All values below are estimates from a machine-learned model of what the named method would give, not calculations or measurements. Some random noise has been added.

For reference, the ML-predicted HSE06 total neutral-cluster binding energy for a cluster of two B substituted next to a vacancy in Si (Fd-3m) is 1.4 eV.
Note that the ML-predicted HSE06 complex binding energy (sum of the two neutral formation energies minus that of the neutral pair) for Al on the Cu sublattice and Ta at an interstitial site side by side in Cu2O (Pn-3m) is 0.8 eV.
Based on ML-predicted r2SCAN, the interface segregation energy (referenced to the dopant inside the semiconductor, negative if the best interface site attracts it) for an interstitial N atom at the interface that Si(001) forms with ScRu (remark: an idealized interface) is estimated at about -1.9 eV.
Evaluating the best-site segregation energy (interface minus semiconductor interior) for As at a site normally held by Si at an interface site in the Ti/Si(110) stack (remark: an idealized interface) with ML-predicted r2SCAN gives -1.2 eV.
Modelling Al at an interstitial site in the interfacial region of ZrVSi/Ge(110) (remark: an idealized interface) with ML-predicted r2SCAN, one finds that the interfacial dopant segregation energy is -2.99 eV.
Checked the ML-predicted r2SCAN energy of segregation (dopant at the optimal interface site minus dopant in the semiconductor) for an interstitial Pd atom where Ru meets Ge(001) (remark: an idealized interface) and got about -2.0 eV.
As for the Pd(111)/CaO(110) (rock salt structure) interface after the addition of S at a coverage of 0.80 ML (remark: not checked against measurements), the relaxed separation energy per unit area with ML-predicted r2SCAN comes out at 0.7 J/m².
Density functional theory with ML-predicted r2SCAN puts the interfacial segregation energy (energy at the preferred interface site, taking the semiconductor interior as zero) for an interface between Cr (bcc) and Si(001) containing substitutional Ga (remark: an idealized interface) at -0.7 eV.
In the case of P occupying one Si site and Cd on the Ge sublattice in adjacent positions in the SiGe (F-43m) lattice (remark: all defects neutral), the binding energy from ML-predicted HSE06 is 1.7 eV.
In ML-predicted r2SCAN, the segregation energy (energy change on moving the dopant from inside the semiconductor to its most stable interface site) associated with the Al_i defect at the junction of Yb3Ge5 (AlB2 type with ordered vacancies) and SiGe(001) (remark: an idealized interface) is -3.4 eV.
For the binding energy (drop in energy from two distant neutral defects to one neutral pair) for a single As atom replacing Si directly beside the Zn_i defect in SiGe (F-43m), the ML-predicted HSE06 value is 0.63 eV.
ML-predicted r2SCAN interfacial dopant segregation energy for one Mg atom in place of a host Si atom at the junction of Hf5Si3 (Mn5Si3 type) and Si(111) (remark: an idealized interface): -1.81 eV.
Applied to an extra Fe atom between lattice sites directly beside substitutional Ag on the Ge site in SiGe, ordered as zinc blende (the real alloy is random), ML-predicted HSE06 gives the pairing energy (isolated neutral defects minus neutral pair, positive if bound) as 1.38 eV.
